| Compound | Symmetry | Method | Refractive index for 589 nm light polarised normal to the c axis |
|---|---|---|---|
| Li10TlCdGa3F24 | I41/a | ML-r2SCAN shifted to the HSE06 gap | 1.48 |
| SrMn4Cr2O11 | P-3m1 | ML-r2SCAN+U shifted to the HSE06 gap | 2.69 |
| SiN2 | P-6m2 | ML-r2SCAN shifted to the HSE06 gap+SOC | 2.11 |
| Fr3Cr2Br9 | P63/mmc | ML-r2SCAN+U+rVV10 shifted to the HSE06 gap | 2.00 |
| Tl2S3 | R-3m | ML-r2SCAN+rVV10 shifted to the HSE06 gap | 3.59 |
| BaAl2Se4 | I-42m | ML-r2SCAN shifted to the HSE06 gap | 2.34 |
| MgBeTe2 | P3m1 | ML-r2SCAN shifted to the HSE06 gap | 2.61 |
| RbPbP | P63mc | ML-r2SCAN+rVV10 shifted to the HSE06 gap | 4.02 |